ML-r2SCAN+rVV10 predicts that amorphous S60Ge24Zn16 oxide (remark: a learned potential made the glass) has a density of 3.33 g/cm3.
ML-r2SCAN+rVV10 gives Ge-In-Si-O glass (cation ratio Ge:In:Si = 73:18:9) (remark: a learned potential made the glass) a density of 4.20 g/cm3.
ML-r2SCAN+rVV10 predicts that Ti-W-Nb-O glass (cation ratio Ti:W:Nb = 49:43:8) (remark: a learned potential made the glass) has a density of 4.84 g/cm3.
ML-r2SCAN+rVV10 predicts that IGZO glass (In:Ga:Zn = 45:31:24) (remark: a learned potential made the glass) has a density of 6.13 g/cm3.